Machine-learning estimates, not calculations

compound, method, work of separation per unit area [J/m^2]
ZnAl₂Te₄(100) [I4̄] deposited on PrOI(001) [P4/nmm], surrogate r2SCAN+rVV10, 0.16